Estimated by a model fitted to DFT

When Fdd2 PtF4(010) on P4/nmm PbClF(001) is calculated with ML-predicted r2SCAN+rVV10, the work of separation is 0.27 J/m².
We ran ML-predicted r2SCAN+rVV10 on CrO2 (100) on MgH2 (100) (remark: this method failed a lab check: work of separation) and found that its work of separation is 2.38 J/m².